A fitted model's guesses for possibly hypothetical materials.

With ML-r2SCAN+U and HSE06, we obtain for AgMg2Co3O8 (space group R3m) a static dielectric constant of 13.
With ML-r2SCAN+rVV10 and HSE06, we obtain for niobium oxytrifluoride (NbOF3) (space group No. 63) a static dielectric constant of 43.
Calculations on La2Si4CN6 (space group No. 62) with ML-hybrid DFT (HSE06) yield a static dielectric constant of 18.
Calculations on RbSbTi2O6 (space group Cc) with ML-DFT (r2SCAN) yield a static dielectric constant of 17.
Calculations on Pb2Zn2CrO9 (space group No. 2) with ML-r2SCAN+U and HSE06 yield a static dielectric constant of 12.
Calculations on SnZnS2 (space group No. 8) with ML-DFT (r2SCAN) yield a static dielectric constant of 19.
Calculations on La2Ti6O13 (space group No. 12) with ML-r2SCAN+U and HSE06 yield a static dielectric constant of 32.
Calculations on Sr2YMgZrInSe8 (space group No. 14) with ML-r2SCAN and r2SCAN+rVV10 yield a static dielectric constant of 21.